To the reader: each result here is what a machine-learned model estimates the named functional would give, not a calculation or measurement. Some random noise has been added.

If surrogate HSE06 is used for one Al atom in place of a host Si atom in the first coordination shell of the Ni_i defect in Si (Fd-3m), the resulting pair stabilization energy (energy saved by combining two neutral defects into a neutral complex) is 1.45 eV.
The value we adopt for the surrogate HSE06 binding energy (cost of moving the two defects far apart, all species neutral) of Re at a site normally held by Ge immediately neighbouring one Cd atom in place of a host Ge atom in germanium is 0.2 eV.
The total association energy (energy released when the vacancy and all dopants come together, all species neutral) that surrogate HSE06 assigns to a vacancy with two S and one N on neighbouring lattice sites in Ge is 6.39 eV.
Note that the surrogate r2SCAN best-site segregation energy for an interface between HfIr3 (relaxed from COD 1522740) and Si(111) containing interstitial C (remark: an idealized interface) is about -2.1 eV.
Note that the surrogate r2SCAN minimum segregation energy (interface minus semiconductor interior, at the most favourable site) for interstitial Al at the interface of Si(110) with an overlayer of Au2Ga (remark: an idealized interface) is -2.46 eV.
Going by surrogate HSE06, the binding energy (separated minus paired, all defects neutral) for an interstitial vanadium atom taken up by a single O vacancy in bixbyite Sc2O3 should be about 0.8 eV.
